At the ML-DFT (r2SCAN) level, Si/Ru site exchange in lanthanum ruthenium silicide La₃Ru₄Si₄ in I-43m, #217 (charge: 0) shows a ΔE for site exchange of a nearby atom pair of 2.09 eV.